Estimated by a model fitted to DFT

Within estimated HSE06, a nearest-neighbor Ta_Hf–Te_O pair in ferroelectric orthorhombic hafnium dioxide is found to have a binding energy (positive if they attract) (Fermi level at the conduction band's bottom) of 0.44 eV.
A nearest-neighbor P_N–Sb_Ga pair in hexagonal gallium mononitride was studied in ML-estimated HSE06, where its binding energy (positive if they attract) (P_N(0) + Sb_Ga(+2) → P_N–Sb_Ga(+2)) equals 0.03 eV.
A nearest-neighbor Lu_B–O_N pair in zinc-blende boron nitride was studied in ML-predicted HSE06, where its binding energy (positive if they attract) (Lu_B(0) + O_N(-1) → Lu_B–O_N(-1)) equals 2.46 eV.
Within surrogate HSE06, a nearest-neighbor Mg_Si–Sc_C pair in 4H-carborundum is found to have a binding energy (positive if they attract) (Mg_Si(-1) + Sc_C(0) → Mg_Si–Sc_C(-1)) of 2.1 eV.
Diffusion of the Mo_Si-Vac_Si complex in orthorhombic nickel monosilicide [No. 62] was studied in estimated r2SCAN, where its migration barrier equals 1.82 eV.
Within estimated r2SCAN, Pt migration by the vacancy mechanism in TiC [Fm-3m] (rock-salt, on C's site, paired with a vacancy of C) is found to have a migration barrier of 4.56 eV.
Within ML-HSE06, Al on Hf's site next to Ti on Zr's site in HfZrO4 [Pc] (an ordered alloy) (remark: shallow levels aren't counted) is found to have a transition level above valence band (+2/+1) of 0.38 eV.
Within surrogate HSE06, a nearest-neighbor Cl_O–Ga_Sn pair in tetragonal rutile tin(IV) oxide is found to have a binding energy (positive if they attract) (Cl_O(+1) + Ga_Sn(-1) → Cl_O–Ga_Sn(0)) of 1.12 eV.
Br on O's site next to F on O's site in β-Ga2O3 [C2/m] was studied in ML-HSE06, where its binding energy (positive if they attract) (between neutral defects) equals -0.25 eV.
Ni interstitial migration in θ-aluminium oxide [No. 12] (singly positive) was studied in ML-predicted r2SCAN, where its migration barrier equals 0.13 eV.
Mg interstitial migration in zinc-blende gallium monoarsenide [No. 216] (net charge 0) was studied in ML-predicted HSE06, where its migration barrier equals 1.2 eV.
Within estimated r2SCAN, Co interstitial migration in tetragonal tin(II) oxide [No. 129] (doubly positive) is found to have a migration barrier of 0.62 eV.